Q: What does ML-r2SCAN give for monoclinic Lu2HgO4 (space group C2/m, No. 12)?
A: The Tr(κ_L)/3 of the isotopically pure material at 300 K (BTE, r2SCAN functional) is 4.9 W/m·K.

Task: estimate the ML-r²SCAN+rVV10 result for CdIn2S4 (space group Fd-3m).
Answer: Tr(κ_L)/3 of the isotopically pure material at 300 K (BTE, r2SCAN functional) 5.9 W/m·K

Task: estimate the ML-r²SCAN+rVV10 result for Ca6As3P (space group P42/nmc).
Answer: Tr(κ_L)/3 of the isotopically pure material at 300 K (BTE, r2SCAN functional) 2.76 W/m·K

Q: What does ML-r2SCAN give for orthorhombic Cs2ZnSn (space group Cmcm, No. 63) (temperature: 300)?
A: The Tr(κ_L)/3 of the isotopically pure material at 300 K (BTE, r2SCAN functional) is 0.48 W/m·K.

Task: estimate the ML-r²SCAN+rVV10 result for monoclinic Mg2ZnTe3 (space group Cc, No. 9) (absolute temperature 300 K).
Answer: κ_L (isotopically pure) 10.4 W/m·K

Task: estimate the ML-r2SCAN result for Be2Si2C3 (space group P42/nmc).
Answer: Tr(κ_L)/3 of the isotopically pure material at 300 K (BTE, r2SCAN functional) 72 W/m·K

Task: estimate the ML-r2SCAN result for rhombohedral Ac12Y3BiO24 (space group R32, No. 155) (temperature: 300).
Answer: Tr(κ_L)/3 of the isotopically pure material at 300 K (BTE, r2SCAN functional) 2.37 W/m·K

Q: What does ML-r²SCAN+rVV10 give for monoclinic Ca6Ga2Sb3P3 (space group P2/c, No. 13)?
A: The Tr(κ_L)/3 of the isotopically pure material at 300 K (BTE, r2SCAN functional) is 1.90 W/m·K.

Q: What does ML-r2SCAN give for Be2Cd6In4SeS11 (space group I-42m) (at 300 K)?
A: The κ_L (isotopically pure) is 2.92 W/m·K.

Q: What does ML-r2SCAN give for AcScO4 (space group P2/c) (at 300 K)?
A: The κ_L (isotopically pure) is 6.0 W/m·K.

Task: estimate the ML-r2SCAN result for trigonal CaAl3PdCl6F11 (space group P-31c, No. 163) (absolute temperature 300 K).
Answer: κ_L (isotopically pure) 1.86 W/m·K

Task: estimate the ML-r2SCAN result for triclinic FrCuSO4 (space group P-1, No. 2).
Answer: Tr(κ_L)/3 of the isotopically pure material at 300 K (BTE, r2SCAN functional) 0.63 W/m·K

Q: What does ML-r2SCAN give for monoclinic Sc2ZnTiO6 (space group P21/c, No. 14) (absolute temperature 300 K)?
A: The κ_L (isotopically pure) is 3.18 W/m·K.

Q: What does ML-r2SCAN give for triclinic Mg2Ga4Te2Se9S3 (space group P-1, No. 2) (temperature: 300)?
A: The Tr(κ_L)/3 of the isotopically pure material at 300 K (BTE, r2SCAN functional) is 1.59 W/m·K.

Task: estimate the ML-r2SCAN result for rhombohedral Sn5O(PO4)6 (space group R-3, No. 148).
Answer: Tr(κ_L)/3 of the isotopically pure material at 300 K (BTE, r2SCAN functional) 1.82 W/m·K

Task: estimate the ML-r2SCAN result for Eu2SiSe3Br2 (space group I4/m) (at 300 K).
Answer: κ_L (isotopically pure) 0.52 W/m·K

Q: What does ML-r²SCAN+rVV10 give for triclinic SrCa4Te3S2 (space group P-1, No. 2) (absolute temperature 300 K)?
A: The κ_L (isotopically pure) is 4.0 W/m·K.

Q: What does ML-r²SCAN+rVV10 give for rhombohedral MgAlSbTe (space group R3m, No. 160) (absolute temperature 300 K)?
A: The κ_L (isotopically pure) is 18.9 W/m·K.

Q: What does ML-r2SCAN give for Ag3TaS4 (space group P-4m2)?
A: The Tr(κ_L)/3 of the isotopically pure material at 300 K (BTE, r2SCAN functional) is 1.43 W/m·K.

Q: What does ML-r2SCAN give for wesselsite (strontium copper tetrasilicate) (absolute temperature 300 K)?
A: The κ_L (isotopically pure) is 1.57 W/m·K.

Q: What does ML-r2SCAN give for hexagonal Nd3WO6Cl3 (space group P63/m, No. 176) (absolute temperature 300 K)?
A: The κ_L (isotopically pure) is 3.19 W/m·K.

Q: What does ML-r2SCAN give for monoclinic Sm4Zn6B2S3N8 (space group C2/m, No. 12) (temperature: 300)?
A: The Tr(κ_L)/3 of the isotopically pure material at 300 K (BTE, r2SCAN functional) is 2.65 W/m·K.

Task: estimate the ML-r2SCAN result for stannite copper cadmium germanium sulfide (absolute temperature 300 K).
Answer: κ_L (isotopically pure) 5.1 W/m·K

Task: estimate the ML-r²SCAN+U result for tetragonal MnZr4(AsO4)6 (space group P-4, No. 81) (absolute temperature 300 K).
Answer: κ_L (isotopically pure) 1.63 W/m·K

Q: What does ML-r²SCAN+rVV10 give for orthorhombic BaFe2Se3 (space group Pmc21, No. 26) (absolute temperature 300 K)?
A: The κ_L (isotopically pure) is 0.67 W/m·K.

Task: estimate the ML-r²SCAN+rVV10 result for trigonal Al4Ge3SiSe4 (space group P3m1, No. 156).
Answer: Tr(κ_L)/3 of the isotopically pure material at 300 K (BTE, r2SCAN functional) 21.6 W/m·K

Task: estimate the ML-r2SCAN result for monoclinic lithium indium double molybdate (space group C2/c, No. 15) (absolute temperature 300 K).
Answer: κ_L (isotopically pure) 3.2 W/m·K

Q: What does ML-r²SCAN+rVV10 give for hexagonal BaIn2P2 (space group P63/mmc, No. 194) (absolute temperature 300 K)?
A: The κ_L (isotopically pure) is 7.1 W/m·K.

Task: estimate the ML-r2SCAN result for orthorhombic MgPt3O6 (space group Cmmm, No. 65) (absolute temperature 300 K).
Answer: κ_L (isotopically pure) 32.1 W/m·K

Q: What does ML-r2SCAN give for triclinic BiAuSc2O6 (space group P1, No. 1)?
A: The Tr(κ_L)/3 of the isotopically pure material at 300 K (BTE, r2SCAN functional) is 4.0 W/m·K.

Task: estimate the ML-r2SCAN result for C10H16N4Se3 (space group P21) (temperature: 300).
Answer: Tr(κ_L)/3 of the isotopically pure material at 300 K (BTE, r2SCAN functional) 0.96 W/m·K

Q: What does ML-r²SCAN+rVV10 give for chalcopyrite Ga2SbAs (temperature: 300)?
A: The Tr(κ_L)/3 of the isotopically pure material at 300 K (BTE, r2SCAN functional) is 23.6 W/m·K.